Values estimated by a neural network for materials that may not exist (not simulated directly).

With ML-r²SCAN, we obtain for Zr8Mo (I4/mmm, No. 139) a μ_0M_s of 0.026 T.